Estimates, from a fitted model

ML-estimated volume per atom [Å³]:
Ba2Cl2O is 27.8
Sc6Ge2NiO9 is 12.39
K3NiH5 is 16.67
Zn0.89Hg0.11Se is 23.2
NaCo0.04Ni0.96H2C3O7 is 10.98
H7CICl6O2F5 is 15.52
LiP6H5C5O is 14.30
Ba2NiAs2O8 is 15.44
Li2Mo2H4C4O15 is 10.84
Ba5Mn2P6Te24 [No. 2] is 34.4
NaH4SeBrO5 is 12.95
VH6C2SeFO5 is 9.68
Li2MoSeO6 is 12.67
VAu is 15.20
Lu0.3Sc0.7 is 26.3
RbNbI3 [No. 185] is 37.8
SeH3CCl3 is 17.78
MoIr8 is 14.20
CsEuAg2Si8O24 is 15.38
C7Se2Cl4 is 19.16
GaH7C3Se2 is 12.80
OSeZr is 16.79
FeH7Si2NCl2S2 [No. 19] is 14.41
GdSi5 is 19.45
KSnCu2Se4 is 25.7
GaH5SI3O2 is 20.7
HoK2IO2 is 23.3
Rb3Na2MnB2H13 is 13.56
Cs2KRhCl6 is 29.9
K5Ba9B7O21F2 is 16.16
Sm3Si4Pd8 is 17.11
Ga2Cu3Ag is 13.88